Calculated results with some random noise added

polar orthorhombic HfO2, Ti on Hf's site next to a vacancy of O | approximate HSE06 | fixed-charge binding energy for Ti_Hf(-1) + v_O(0) → Ti_Hf–v_O(-1) -0.12 eV
silicon, Sb at a site normally held by Si as a nearest neighbour of a single Cl interstitial | approximate HSE06 | binding energy (positive if they attract) (Sb_Si(+1) + Cl_i(0) + e⁻ → Sb_Si–Cl_i(0)) 0.99 eV
α-quartz SiO2 (space group P3221), 1NN complex of Mg at a site normally held by Si with one As atom in place of a host Si atom | approximate HSE06 (remark: the host may rearrange around As_Si–Mg_Si(+2); the host may rearrange around Mg_Si(+1); a lower state of Mg_Si(+1) may be missing) | pair binding energy for a Fermi level at the valence band's top 0.39 eV